Machine-learning estimates, not calculations

We ran estimated HSE06 on the He interstitial with charge 0 in β-Ga2O3 and found that its migration energy is 0.53 eV.
We ran ML-estimated HSE06 on the +2 state of C on the O site paired with a O vacancy in ZrSiO4 (zircon-type) and found that its rate-limiting migration barrier is 2.11 eV.
When As migration by the interstitial mechanism in ZrO2 (P42/nmc) (tetragonal, charge +1) is calculated with surrogate r2SCAN, the migration barrier is 1.36 eV.
When interstitial vanadium diffusion in aluminum arsenide (#216) (zinc-blende, neutral) is calculated with estimated HSE06, the migration barrier is 1.48 eV.
We ran ML-predicted r2SCAN on La on the Ga site paired with a Ga vacancy, q = +3 in GaSb (F-43m) (zinc-blende) and found that its diffusion barrier is 2.06 eV.
We ran ML-estimated r2SCAN on Mn interstitial in charge state 0 in hafnon, HfSiO4 and found that its diffusion barrier is 0.59 eV.
We ran estimated r2SCAN on the Sb_Co-V_Co pair in Co (hcp) and found that its migration enthalpy is 0.9 eV.
We ran ML-HSE06 on mobile interstitial Mo, q = +1 in zinc-blende ZnSe and found that its energy barrier for diffusion (excluding formation) is 0.96 eV.
We ran estimated r2SCAN on the Al interstitial [+1] in rutile TiO2 and found that its long-range migration barrier is 1.26 eV.
We ran ML-estimated r2SCAN on Pt on interstitial sites carrying total charge +1 in C (diamond-cubic) and found that its energy barrier for diffusion (excluding formation) is 3.83 eV.
When diffusing Mo interstitials, q = +2 in GeO2 (P3121) (α-quartz) is calculated with estimated r2SCAN, the activation energy for migration is 1.16 eV.
When interstitial Fe atoms with charge +2 in GaAs (zinc-blende) is calculated with ML-r2SCAN, the migration barrier is 0.57 eV.